Surrogate-model predictions

Sc(0001) on a Sc2Si2O7(110) substrate by ML-estimated r²SCAN+rVV10 (remark: this method failed a lab check: a work of adhesion's change between two substrates) => W_sep 1.59 J/m2
cubic SrPd2(111)/cubic Ir(111) by ML-estimated r²SCAN+rVV10 => W_sep 3.01 J/m2
body-centered cubic Nb(110)/orthorhombic SrSn(001) by ML-estimated r²SCAN+rVV10 => W_sep 1.84 J/m2
hexagonal HfB2(10-11)/orthorhombic Si2N2O(010) by ML-estimated r²SCAN+rVV10 (remark: this method failed a lab check: work of separation) => W_sep 2.4 J/m2
AlB2-type ThNi2(0001)/Cu3Au-type HfIr3(111) by ML-estimated r²SCAN+rVV10 => W_sep 4.52 J/m2
body-centered cubic Ta(100)/cubic ScN(100) by ML-estimated r²SCAN+rVV10 (remark: this method failed a lab check: work of separation) => W_sep 4.09 J/m2
Pm-3m YbIn(110) on P-62m Pd2Ge(10-10) by ML-estimated r²SCAN+rVV10 => W_sep 2.73 J/m2
hexagonal YCu5(0001)/orthorhombic TiGe2(001) by ML-estimated r²SCAN+rVV10 => W_sep 3.17 J/m2
P63/mmc Mg(0001) on R-3m Bi4Se3(0001) by ML-estimated r²SCAN+rVV10 => W_sep 0.56 J/m2
I4/mcm CoSn2(101) on I41/amd MoB(001) by ML-estimated r²SCAN+rVV10 => W_sep 2.47 J/m2
Pm-3m CoAl(111) on P63/mmc MoSe2(0001) by ML-estimated r²SCAN+rVV10 (remark: this method failed a lab check: work of separation) => W_sep 1.44 J/m2
rhombohedral PdCoO2(0001)/orthorhombic SrSn(010) by ML-estimated r²SCAN+rVV10 => W_sep 3.11 J/m2
body-centered tetragonal Pa(110)/tetragonal RbAgO(110) by ML-estimated r²SCAN+rVV10 (remark: this method failed a lab check: work of separation) => W_sep 3.6 J/m2
hexagonal NiSb(10-10)/pyroxene-type BiGaO3(100) by ML-estimated r²SCAN+rVV10 (remark: this method failed a lab check: work of separation) => W_sep 0.66 J/m2
tetragonal CuBSe2(101)/monoclinic HfS3(001) by ML-estimated r²SCAN+rVV10 => W_sep 0.47 J/m2
Pbam PbZrO3(001) on Pa-3 PtAs2(100) by ML-estimated r²SCAN+rVV10 => W_sep 1 J/m2